Properties predicted by machine learning for real and hypothetical materials (not first-principles results).

1. Co(0001)/Si-terminated Ti₃SiC₂(0001) interface: ML-r2SCAN+rVV10 (remark: this method failed a lab check) work of separation 4.15 J/m²
2. CoAl(110)/Re-terminated ReB₂(0001) interface: ML-r2SCAN+rVV10 (remark: this method failed a lab check) work of separation 4.78 J/m²
3. Al₃Sc(111)/Ni₂B(101) interface: ML-r2SCAN+rVV10 (remark: this method failed a lab check) work of separation 3.89 J/m²
4. Mo(110)/Ti-terminated PbTiO₃(100) interface: ML-r2SCAN+rVV10 (remark: this method failed a lab check) work of separation 2.24 J/m²
5. Cu(001)/SrO(001) interface: ML-r2SCAN+rVV10 (remark: this method failed a lab check) work of separation 0.91 J/m²
6. Bi(0001)/MoC(101̄1) interface: ML-r2SCAN+rVV10 (remark: this method failed a lab check) work of separation 1.30 J/m²
7. Re(0001) on HfO2(101) (tetragonal zirconia structure): ML-r2SCAN+rVV10 (remark: this method failed a lab check) work of separation 1.54 J/m²
8. Ni(111)/WB(112) interface: ML-r2SCAN+rVV10 (remark: this method failed a lab check) work of separation 4.52 J/m²
9. Cd(0001) on CoSi(001) (FeSi structure): ML-r2SCAN+rVV10 (remark: this method failed a lab check) work of separation 1.69 J/m²
10. TiN(001) on LaAlO3(10−10) (rhombohedral perovskite structure): ML-r2SCAN+rVV10 (remark: this method failed a lab check) work of separation 0.96 J/m²
11. Rh(111)/BeAl₂O₄(100) interface: ML-r2SCAN+rVV10 (remark: this method failed a lab check) work of separation 1.71 J/m²
12. Ce(001)/graphite-structured C(0001) interface: ML-r2SCAN+rVV10 (remark: this method failed a lab check) work of separation 1.14 J/m²
13. Al(001)/PbF₂(110) interface: ML-r2SCAN+rVV10 (remark: this method failed a lab check) work of separation 0.73 J/m²
14. Mg(0001)/WO₂(111) interface: ML-r2SCAN+rVV10 (remark: this method failed a lab check) work of separation 1.57 J/m²
15. Sb(0001)/SrF₂(110) interface: ML-r2SCAN+rVV10 (remark: this method failed a lab check) work of separation 0.23 J/m²
16. Rh(001)/Ti-terminated Ti₃SiC₂(0001) interface: ML-r2SCAN+rVV10 (remark: this method failed a lab check) work of separation 6.29 J/m²
17. Cu(111)/CaZrO₃(001) interface: ML-r2SCAN+rVV10 (remark: this method failed a lab check) work of separation 1.10 J/m²
18. W(110)/Ta₃N₅(110) interface: ML-r2SCAN+rVV10 (remark: this method failed a lab check) work of separation 2.68 J/m²
19. CoAl(110)/RuSi(110) interface: ML-r2SCAN+rVV10 (remark: this method failed a lab check) work of separation 3.85 J/m²
20. CuPd(110)/Sc-terminated ScB₂(0001) interface: ML-r2SCAN+rVV10 (remark: this method failed a lab check) work of separation 4.19 J/m²
21. W(110)/ZrC(001) interface: ML-r2SCAN+rVV10 (remark: this method failed a lab check) work of separation 3.59 J/m²
22. Re(0001)/HfC(110) interface: ML-r2SCAN+rVV10 (remark: this method failed a lab check) work of separation 5.14 J/m²
23. Pt3Sn(111) on TiSi2(111) (C49 structure): ML-r2SCAN+rVV10 (remark: this method failed a lab check) work of separation 3.06 J/m²
24. Os(0001)/Ni₂B(112) interface: ML-r2SCAN+rVV10 (remark: this method failed a lab check) work of separation 4.80 J/m²